{"formula": "Ca2MnNbO7", "sg": "Cm", "xc": "ML-r²SCAN+U", "predicted direct-gap volume deformation potential a_V [eV]": -0.76}